Estimates, from a fitted model

compound | ML-estimated transverse sound velocity [km/s]
F2 = 1.4
Mn0.8Mg1.2Si0.44Sn0.55Bi0.01 = 3.0
Mg2Ge0.1975Si0.5925Sn0.2Sb0.01 = 4.1
KCoGe0.39Sb0.61 = 1.9
Cu2.89Ag0.11AlS4 = 2.5
AgH2I3 = 1.0
InSiS3 (R-3) = 2.3
tin tetrachloride = 1.4